Neural-network predictions for real and hypothetical materials.

When a neutral Sc-site vacancy in PdAlScMg [No. 197] (Sc-rich regime) is calculated with ML-DFT (r2SCAN), the defect formation energy is 2.05 eV.
When a neutral Sb-site vacancy in Sb₃SiSe₆ [No. 5] (Sb-rich regime) is calculated with ML-r2SCAN+rVV10, the defect formation energy is 0.37 eV.
When a neutral Te-site vacancy in BaNaAsTe₃ [No. 147] (Te-rich regime) is calculated with ML-DFT (r2SCAN), the defect formation energy is 1.18 eV.
When a neutral O-site vacancy in YSbO₄ [No. 125] (O-rich regime) is calculated with ML-DFT (r2SCAN), the defect formation energy is 3.11 eV.
When a neutral Ho vacancy in Ho2Ge2O7 [P21/c] (Ho-rich) is calculated with ML-DFT (r2SCAN), the defect formation energy is 15.55 eV.
When a neutral Ni vacancy in FeNi5Pt2 [I4/mmm] (Ni-rich) is calculated with ML-DFT (r2SCAN), the defect formation energy is 1.40 eV.
When a neutral Se vacancy in NiPd27Se5 [I4/mmm] (Se-rich) is calculated with ML-DFT (r2SCAN), the defect formation energy is 1.83 eV.
We ran ML-DFT (r2SCAN) on a neutral Mg-site vacancy in InAuMg₂ [No. 123] (Mg-rich regime) and found that its defect formation energy is 0.65 eV.
We ran ML-DFT (r2SCAN) on a neutral O-site vacancy in CuNa₂O₂ [No. 71] (O-rich regime) and found that its defect formation energy is 3.20 eV.
When a neutral Se vacancy in Ge3Se4 [Pm] (Se-rich) is calculated with ML-r2SCAN+rVV10, the defect formation energy is 1.35 eV.
We ran ML-DFT (r2SCAN) on a neutral P-site vacancy in P₂O₅ [No. 15] (P-rich regime) and found that its defect formation energy is 12.08 eV.
When a neutral Zr-site vacancy in NbZrSe₂ [No. 187] (Zr-rich regime) is calculated with ML-r2SCAN+rVV10, the defect formation energy is 1.66 eV.